Estimates, from a fitted model

ML-estimated enthalpy of formation [eV/atom]:
Cs$_{2}$NaNdF$_{6}$ is -3.57
BaZr(PO$_{4}$)$_{2}$ is -3.18
K$_{2}$HfCl$_{6}$ is -2.27
F8.18Ni4.82 is -2.17
LaAl$_{0.2}$Pt$_{4.8}$ is -0.68
NbV$_{4}$ is -0.07
Ca(AlF4)2 (P-3m1) is -3.99
K$_{2}$HgF$_{4}$ is -2.39
Ta$_{0.99}$V$_{0.01}$C$_{0.996}$ is -0.74
KTmTe$_{2}$ is -1.55
SrBa3O4 is -2.89
SrFe$_{2}$S$_{4}$ is -1.07
KSmFePO$_{6}$ is -2.75
Nb$_{0.9}$N$_{0.1}$Si$_{2}$ is -0.54
WCl2 is -0.84
Na$_{2}$Cd$_{3}$(B$_{4}$O$_{7}$)$_{4}$ is -2.52
HfSn$_{3}$ (No. 139) is -0.31
Yb8Ga3 is -0.39
Sr$_{14}$Te$_{19}$ is -1.57
ErPt (Pnma) is -1.21
BiS$_{0.95}$Se$_{0.05}$I is -0.40
ErOF is -4.23
Ce$_{0.04}$Ti$_{0.96}$H$_{1.5}$ (No. 225) is -0.46
Li$_{2}$SnF$_{6}$ is -2.99